Machine-learning estimates, not calculations

{"compound": "hexagonal YGa2(0001) grown on orthorhombic YGe(001)", "method": "ML-estimated r²SCAN+rVV10", "separation work [J m⁻²]": 1.8}
{"compound": "rhombohedral Ni3Se2(10-11) grown on B3 BeTe(100)", "method": "ML-estimated r²SCAN+rVV10", "remark": "this method failed a lab check: work of separation", "separation work [J m⁻²]": 0.6}
{"compound": "face-centered cubic Pd(100) grown on tetragonal Ta3B2(111)", "method": "ML-estimated r²SCAN+rVV10", "separation work [J m⁻²]": 5.1}
{"compound": "cubic BaMoO3(110) grown on rhombohedral NaTmS2(10-14)", "method": "ML-estimated r²SCAN+rVV10", "remark": "this method failed a lab check: work of separation", "separation work [J m⁻²]": 0.9}
{"compound": "Fm-3m Cs2TeBr6(111) on P-3m1 CaCd2P2(0001)", "method": "ML-estimated r²SCAN+rVV10", "separation work [J m⁻²]": 0.4}
{"compound": "D03-ordered Fe3Al(100) grown on CsCl-type VTc(100)", "method": "ML-estimated r²SCAN+rVV10", "separation work [J m⁻²]": 5.2}
{"compound": "tetragonal InGaP2(112) [zincblende (110)] grown on cubic NaBr(110)", "method": "ML-estimated r²SCAN+rVV10", "separation work [J m⁻²]": 0.6}
{"compound": "trigonal TiTe2(0001) grown on cubic SrTl(111)", "method": "ML-estimated r²SCAN+rVV10", "separation work [J m⁻²]": 1}